Properties predicted by machine learning for possibly hypothetical materials

According to ML-r²SCAN, YSbO4 [C2/c] (at 300 K) has a lattice component of thermal conductivity (κ_l) of 7.0 W m-1 K-1.
At the ML-r²SCAN level, Ac8SP3Se4 [R-3m] shows a reflectance at a wavelength of 650 nm of 10.5 %.